At the ML-r2SCAN+rVV10 level, Hf (0001)/Co₂Si (100) (remark: this method failed a lab check) shows a work of separation of 5.49 J/m².